Estimates, from a fitted model

compound | ML-estimated Debye temperature [kelvin]
La3Se is 192
Pb0.94Ba0.06Zr0.7Ti0.3O3 is 324
WInB4 is 560
BaGe1.8Si0.2 is 256
tetragonal Zr1.3Fe2Sn1.7 (P42/mnm, No. 136) is 355
Nb3Hf7 is 150
Ni5B2Pt5 is 291
tetragonal Pd4LuP2 (P42/mnm, No. 136) is 258
BaMn2S2O (Pmmn) is 284
Lu0.32Sc0.68MnSi (Pnma) is 424
HoK3Sb2 is 173
K2EuGaGe4O12 is 370
Zn2Si is 413
Mo0.86Re0.14 is 436
Nb20.4Ru5.6Ir0.1Ge3.9 is 409
orthorhombic CaLiAs (Pnma, No. 62) is 383